Output of a DFT surrogate for possibly hypothetical materials.

We ran ML-r2SCAN+rVV10 on a-Zr0.43Ti0.22Si0.2Ta0.15O2.08 (remark: a learned potential made the glass) and found that its formation energy is -3.33 eV per atom.
When a-Hf0.78Zr0.15Ti0.07Ox is calculated with ML-r2SCAN+rVV10 (remark: a learned potential made the glass), the formation energy is -3.70 eV per atom.
When amorphous titanium aluminum oxynitride (Al/(Ti+Al) = 0.48, N/(N+O) = 0.32) is calculated with ML-r2SCAN+rVV10 (remark: a learned potential made the glass), the formation energy is -2.65 eV per atom.
We ran ML-r2SCAN+rVV10 on a-Te0.81Hf0.1Ca0.09O1.91 (remark: a learned potential made the glass) and found that its formation energy is -1.50 eV per atom.